Estimates, from a fitted model

# ML-estimated direct band-gap energy [electron-volts]; ML-estimated tensile modulus [gigapascals]; ML-estimated fusion temperature [K]; ML-estimated relative permittivity; ML-estimated Debye temperature [K]
Co$_2$PtO$_4$ = 1.96 160 1700 10.3 380
Ge$_{0.8}$Sn$_{0.2}$Se = 0.90 40.8 800 32.4 210
GaTe$_{0.33}$Se$_{0.67}$ = 1.77 45.4 1200 10.1 200
Se$_3$Y$_2$ = 2.12 66 1900 14.2 250
NaYbAg$_6$Sb$_2$O$_8$ = 1.75 55 1100 13.2 220
La$_{0.2}$Bi$_{1.8}$Se$_3$ (C2/m, #12) = 0.67 51 1100 84 180
AlC$_3$NTeSCl$_5$ = 3.78 13.5 440 4.91 170
H$_4$O$_3$ = 6.20 24.4 310 5.3 360
K4Zn2Sb2Se7 = 2.45 26.4 940 11.0 170
RbBaS$_4$As = 3.04 24.7 1000 9.8 180
KIn$_{0.93}$Sn$_{0.07}$O$_2$ = 4.09 120 1700 11.5 390
Cu$_2$HfS$_2$Se = 1.36 71 1300 18.0 230
Cd2NbN3 = 2.67 118 1500 19.4 330
Na$_2$Si$_2$Pd = 1.18 56 1000 15.2 300
Cs$_2$PdSi$_2$ = 1.70 27.5 990 12.0 160
B$_{0.85}$Si$_{0.15}$ = 1.42 110 1400 12.3 630